Machine-learning estimates, not calculations

Task: estimate the surrogate HSE06 result for Si on O's site next to interstitial N in monoclinic HfO2 (P21/c).
Answer: E_bind for Fermi level at the host's own trapped hole's level (energy released on pairing) -2.42 eV

Task: estimate the ML-estimated HSE06 result for a Hf–Sn defect pair (Hf_Ga–Sn_Ga) in wurtzite gallium nitride (P63mc).
Answer: E_bind for Hf_Ga^{+1} + Sn_Ga^{+1} + e⁻ ⇌ (Hf_Ga-Sn_Ga)^{+1} (energy released on pairing) -0.33 eV

Task: estimate the ML-predicted HSE06 result for an Ag–P defect pair (Ag_Si–P_Si) in diamond cubic silicon (Fd-3m) (remark: shallow levels aren't counted).
Answer: E_CBM - E(+1/0) 0.83 eV

Q: What does ML-HSE06 give for a Zn–vacancy defect pair (Zn_C–V_C) in 3C-silicon carbide (F-43m)?
A: The E_bind for Zn_C^{0} + V_C^{+2} ⇌ (Zn_C-V_C)^{+2} (energy released on pairing) is 1.85 eV.

Q: What does ML-predicted r²SCAN give for As diffusing interstitially in diamond-cubic carbon (charge state 0)?
A: The migration barrier is 3.07 eV.

Task: estimate the surrogate HSE06 result for Si on O's site next to Ta on Ga's site in β-Ga2O3 (C2/m).
Answer: E_bind for Si_O^{0} + Ta_Ga^{+2} ⇌ (Si_O-Ta_Ga)^{+2} (energy released on pairing) 0.35 eV

Task: estimate the estimated r²SCAN result for Ta migration by the interstitial mechanism in HfZrO4 (Pc) (ordered ferroelectric, charge +2).
Answer: migration barrier 2.37 eV

Q: What does surrogate HSE06 give for Ca on In's site next to a vacancy of In in bixbyite In2O3 (Ia-3) (remark: shallow levels aren't counted)?
A: The E(+2/+1) - E_VBM is 0.38 eV.

Task: estimate the estimated HSE06 result for Sc on Al's site next to Ti on Al's site in α-Al2O3 (R-3c).
Answer: E_bind for Sc_Al^{0} + Ti_Al^{+1} ⇌ (Sc_Al-Ti_Al)^{+1} (energy released on pairing) 0.13 eV

Q: What does ML-estimated HSE06 give for a Be–C defect pair (Be_Si–C_N) in β-silicon nitride (remark: shallow levels aren't counted)?
A: The E_CBM - E(0/−1) is 4.37 eV.

Q: What does ML-predicted HSE06 give for a Se–vacancy defect pair (Se_O–V_O) in rutile germanium dioxide (P42/mnm) (remark: shallow levels aren't counted)?
A: The E(+4/+2) - E_VBM is 0.28 eV.